Q: What does ML-r2SCAN+rVV10 give for C13H14N2O6S (P-1)?
A: The ΔEf is -0.33 eV atom⁻¹.

Q: What does ML-r2SCAN+rVV10 give for PuGeTe3 (R-3)?
A: The ΔEf is -0.69 eV atom⁻¹.

Q: What does ML-r2SCAN+U give for CuZnP2O7 (C2)?
A: The ΔEf is -2.09 eV atom⁻¹.

Task: estimate the ML-DFT-r2SCAN result for MgFe3Pd8Pt4 (P-3m1).
Answer: ΔEf -0.26 eV atom⁻¹